Surrogate-model predictions for real and hypothetical materials (not calculations):

[ML-RPBE] Ta4Be2C (space group Fd-3m), (210) slab: E_ads of OH (RPBE) = -1.96 eV
[ML-DFT (r2SCAN)] Zn3Ga28Co21Ir4 (space group P4/nmm), (001) slab: r2SCAN-calculated chlorine adsorption energy ΔE_Cl = -1.06 eV
[an ML model of the study of adsorption in HSE06+D4 (starting from r2SCAN+rVV10's structures)] CuAlSe2 (space group I-42d), (110) surface: energy of adsorption of hydrogen from D4-corrected HSE06 = 0.74 eV
[ML-RPBE] Ru3Tl (space group P63/mmc), (10-10) slab: E_ads of COOH (RPBE) = -0.48 eV
[ML-RPBE] W2C (space group P63/mcm), (10-10) slab: E_ads of CO (RPBE) = -1.85 eV
[ML-DFT (r2SCAN)] Na2Pb3HfS6 (space group C2/m), (10-1) surface: r²SCAN adsorption energy of NH3 = -0.79 eV
[an ML model of the study of adsorption in HSE06 (starting from r2SCAN's structures)] Ta2Nb5Pd2 (space group P-1), (01-1) surface: HSE06 ΔE_ads(S) = -3.46 eV
[an ML model of the study of adsorption in HSE06 (starting from r2SCAN's structures)] HfZrPd4 (space group C2/m), (11-2) slab: HSE06 ΔE_ads(S) = -2.27 eV
[ML-DFT (r2SCAN)] Rh3Cu2 (space group R-3m), (0001) slab: r2SCAN-calculated hydrogen adsorption energy ΔE_H = -0.38 eV
[an ML model of the study of adsorption in HSE06+D4 (starting from r2SCAN+rVV10's structures)] Cs5Br6Cl9 (space group Pnma), (010) slab: CO adsorption energy (HSE06+D4) = -0.22 eV
[an ML model of the study of adsorption in HSE06+D4 (starting from r2SCAN's structures)] GeTiO4 (space group C2/m), (001) surface: OH adsorption energy (HSE06+D4) = 2.27 eV
[ML-DFT (r2SCAN)] MgNi3B2 (space group Cccm), (011) slab: r2SCAN-calculated hydrogen adsorption energy ΔE_H = -0.70 eV
[ML-RPBE] Pt4B3Ga (space group I4/mmm), (001) slab: RPBE adsorption energy of H = -0.17 eV
[an ML model of the study of adsorption in HSE06 (starting from r2SCAN's structures)] HfTi6Nb (space group Amm2), (111) slab: HSE06 ΔE_ads(C) = -0.07 eV
[ML-RPBE] ZrCaBiO (space group P4/nmm), (001) slab: RPBE adsorption energy of O = -0.67 eV
[ML-RPBE] Zr2Fe5SiB2 (space group P4/mbm), (211) slab: RPBE adsorption energy of O = -1.83 eV
[ML-DFT (r2SCAN)] Y2Ti2B3 (space group C2/m), (31-2) slab: r2SCAN-calculated oxygen adsorption energy ΔE_O = -3.65 eV
[ML-RPBE] OCoC3 (space group I4mm), (100) slab: RPBE adsorption energy of H = -0.18 eV
[ML-RPBE] Ba3InO (space group Pm-3m), (111) slab: RPBE adsorption energy of O = -1.75 eV
[ML-RPBE] CuSn (space group P63/mmc), (11-22) slab: RPBE adsorption energy of O = 0.89 eV
[an ML model of the study of adsorption in HSE06+D4 (starting from r2SCAN+rVV10's structures)] Ti3Si (space group I-4), (110) slab: energy of adsorption of sulfur from D4-corrected HSE06 = -3.46 eV
[ML-DFT (r2SCAN)] TaVGe (space group P-62m), (10-10) slab: r2SCAN-calculated hydrogen adsorption energy ΔE_H = -1.24 eV
[an ML model of the study of adsorption in HSE06 (starting from r2SCAN's structures)] SnSi3Te8 (space group Immm), (110) slab: CO adsorption energy (HSE06) = -0.22 eV
[an ML model of the study of adsorption in HSE06+D4 (starting from r2SCAN's structures)] Li4Be2SiGeP10 (space group I-4), (100) slab: energy of adsorption of sulfur from D4-corrected HSE06 = -1.65 eV
[ML-RPBE] Ti7TaBi8 (space group Fm-3m), (100) surface: E_ads of OH (RPBE) = -1.44 eV
[ML-RPBE] AgMg2GaS4 (space group Cm), (10-1) slab: E_ads of CO (RPBE) = -0.47 eV
[ML-DFT (r2SCAN)] Ba2ErHf2MgSn4Pt4 (space group I-4m2), (112) slab: r²SCAN adsorption energy of OOH = 1.67 eV
[ML-RPBE] Ba2LaPd (space group Immm), (001) slab: E_ads of CO (RPBE) = -1.05 eV
[ML-RPBE] PdPtCu6 (space group P4/mmm), (112) slab: RPBE adsorption energy of O = 1.03 eV
[ML-RPBE] Zr2Mo3Ir (space group P63/mmc), (10-10) slab: RPBE adsorption energy of H = -0.92 eV
[ML-RPBE] Fe4GeP3 (space group Pm), (001) slab: RPBE adsorption energy of H = -0.28 eV
[an ML model of the study of adsorption in HSE06 (starting from r2SCAN's structures)] Na2Ge2O5 (space group Pbca), (001) slab: OH adsorption energy (HSE06) = 2.42 eV